Surrogate-model predictions

Within ML-estimated r2SCAN+rVV10, W(110) on YSi(111) (CrB structure) (remark: this method has passed no lab check, and failed one on pairs that react) is found to have a separation work of 3.3 J/m^2. Pmc21 ScAlN2(010) [wurtzite (10-10)] on I4/mmm SnF4(001) was studied in ML-estimated r2SCAN+rVV10, where its ideal work of separation (W<sub>sep</sub>) equals 1.2 J/m^2. C2/m TaSb2(20-1) on Fm-3m HoN(100) was studied in ML-estimated r2SCAN+rVV10 (remark: this method failed a lab check: work of separation), where its ideal work of separation (W<sub>sep</sub>) equals 0.8 J/m^2. the hexagonal close-packed Lu (10-10)/tetragonal Cu<sub>2</sub>WS<sub>4</sub> (001) interface was studied in ML-estimated r2SCAN+rVV10 (remark: this method failed a lab check: work of separation), where its ideal work of separation (W<sub>sep</sub>) equals 2.3 J/m^2. Within ML-estimated r2SCAN+rVV10, the α-Ti<sub>3</sub>SiC<sub>2</sub> (10-12)/cubic LaSe (100) interface is found to have an ideal work of separation (W<sub>sep</sub>) of 1.6 J/m^2. Within ML-estimated r2SCAN+rVV10, the L12 TmIn<sub>3</sub> (111)/cubic GaN (111)A interface (remark: this method failed a lab check: work of separation) is found to have an ideal work of separation (W<sub>sep</sub>) of 3.1 J/m^2. Within ML-estimated r2SCAN+rVV10, the cubic ZrRu (110)/C49 HfGe<sub>2</sub> (001) interface is found to have an ideal work of separation (W<sub>sep</sub>) of 3.1 J/m^2. the hexagonal Sr (10-11)/trigonal SrMg<sub>2</sub>As<sub>2</sub> (0001) interface was studied in ML-estimated r2SCAN+rVV10 (remark: this method failed a lab check: work of separation), where its ideal work of separation (W<sub>sep</sub>) equals 0.8 J/m^2. the cubic CuI (100)/cubic PbS (100) interface was studied in ML-estimated r2SCAN+rVV10, where its ideal work of separation (W<sub>sep</sub>) equals 0.5 J/m^2. the tetragonal Nb<sub>3</sub>B<sub>2</sub> (100)/tetragonal CdSnP<sub>2</sub> (101) interface was studied in ML-estimated r2SCAN+rVV10 (remark: this method failed a lab check: work of separation), where its ideal work of separation (W<sub>sep</sub>) equals 2.9 J/m^2. the full-Heusler Co<sub>2</sub>FeGa (100)/cubic FeNi<sub>3</sub> (110) interface was studied in ML-estimated r2SCAN+rVV10, where its ideal work of separation (W<sub>sep</sub>) equals 4.7 J/m^2. Within ML-estimated r2SCAN+rVV10, the hexagonal Be (0001)/tetragonal PaAs<sub>2</sub> (001) interface is found to have an ideal work of separation (W<sub>sep</sub>) of 1.6 J/m^2. the cubic LuPd (110)/trigonal Co<sub>2</sub>AlSi<sub>2</sub> (01-11) interface was studied in ML-estimated r2SCAN+rVV10, where its ideal work of separation (W<sub>sep</sub>) equals 2.8 J/m^2. Within ML-estimated r2SCAN+rVV10, I41md TaAs(103) on Pmmn RuB2(001) is found to have an ideal work of separation (W<sub>sep</sub>) of 2.7 J/m^2. the tetragonal Co<sub>2</sub>B (110)/cubic Mo<sub>3</sub>Ga (100) interface was studied in ML-estimated r2SCAN+rVV10, where its ideal work of separation (W<sub>sep</sub>) equals 5.2 J/m^2. the face-centered cubic Pd (111)/rhombohedral CuFeO<sub>2</sub> (01-12) interface was studied in ML-estimated r2SCAN+rVV10 (remark: this method failed a lab check: work of separation), where its ideal work of separation (W<sub>sep</sub>) equals 1.8 J/m^2. Within ML-estimated r2SCAN+rVV10, Fm-3m ThN(100) on P63/mmc Nd(0001) is found to have an ideal work of separation (W<sub>sep</sub>) of 1.8 J/m^2. Within ML-estimated r2SCAN+rVV10, P63/mcm Ta5N6(0001) on P6/mmm ZrB2(10-11) is found to have an ideal work of separation (W<sub>sep</sub>) of 3.1 J/m^2. Fm-3m Cu(100) on I41/amd Sn(100) was studied in ML-estimated r2SCAN+rVV10, where its ideal work of separation (W<sub>sep</sub>) equals 2.1 J/m^2. Pm-3m HoTl(111) on Pm-3m MgPd(111) was studied in ML-estimated r2SCAN+rVV10, where its ideal work of separation (W<sub>sep</sub>) equals 2.6 J/m^2. the body-centered cubic W (110)/trigonal HfTe<sub>2</sub> (0001) interface was studied in ML-estimated r2SCAN+rVV10, where its ideal work of separation (W<sub>sep</sub>) equals 1.2 J/m^2. Within ML-estimated r2SCAN+rVV10, the rutile-structured SnO<sub>2</sub> (101)–Au (001) interface (remark: this method failed a lab check: a work of adhesion's change between two substrates) is found to have a separation work of 1.1 J/m^2. the monoclinic TaSe<sub>3</sub> (001)/ε-Cu<sub>15</sub>Si<sub>4</sub> (110) interface was studied in ML-estimated r2SCAN+rVV10, where its ideal work of separation (W<sub>sep</sub>) equals 1.4 J/m^2. the body-centered cubic Ta (110)/CsCl-type TiRe (111) interface was studied in ML-estimated r2SCAN+rVV10, where its ideal work of separation (W<sub>sep</sub>) equals 5.2 J/m^2.